Values estimated by a neural network (not calculations):

When TiN (001) deposited on Ca-terminated CaZrO3 (010) (orthorhombic perovskite type) is calculated with ML-r2SCAN+rVV10 (remark: this method failed a lab check), the W_sep is 1.1 J/m2.
When CuPd (110) deposited on N-terminated TaN (0001) (tungsten carbide structure) is calculated with ML-r2SCAN+rVV10 (remark: this method failed a lab check), the W_sep is 2.8 J/m2.
When Pt3Sn (111) deposited on MgF2 (100) (rutile type) is calculated with ML-r2SCAN+rVV10 (remark: this method failed a lab check), the W_sep is 0.3 J/m2.
When Ce (111) deposited on W2C (101) (ζ-Fe2N type) is calculated with ML-r2SCAN+rVV10 (remark: this method failed a lab check), the W_sep is 3.9 J/m2.
When Pt (111) deposited on Ta-terminated Ta2AlC (0001) (211 MAX type) is calculated with ML-r2SCAN+rVV10 (remark: this method failed a lab check), the W_sep is 6.2 J/m2.
We ran ML-r2SCAN+rVV10 on CuPd (110) deposited on SiC (110) (zinc blende structure) (remark: this method failed a lab check) and found that its W_sep is 3.2 J/m2.
We ran ML-r2SCAN+rVV10 on Cd (0001) deposited on NiSi2 (111) (fluorite type) (remark: this method failed a lab check) and found that its W_sep is 1.3 J/m2.
When Al (001) deposited on CaMoO4 (112) (scheelite type) is calculated with ML-r2SCAN+rVV10 (remark: this method failed a lab check), the W_sep is 0.8 J/m2.